Estimates for ideal, clean interfaces

crystal	theory	work of separation [J/m²]
Ta (100) on Mn₂Au (001)	surrogate r²SCAN+rVV10	4.66